Neural-network predictions (not first-principles results)

Calculations on crystalline Sn3TiC4 on amorphous ZrO2 with 4.5 O/nm² between them with ML-r2SCAN (remark: a learned potential made the glass; this method failed a lab check) yield an effective work function (EWF) of 3.89 eV.
Calculations on Ba12Ti3Cu3SiP2Pd3 [P-62m, no. 189] with ML-r2SCAN+rVV10 yield a bulk modulus K of 29.1 GPa.